Learned estimates of DFT results for materials that may not exist (not simulated directly)

Formula, Symmetry, Functional, Specific surface energy [J/m²]
tetragonal copper manganite(110) slab, "P4122, No. 91", ML-r2SCAN+U, 0.9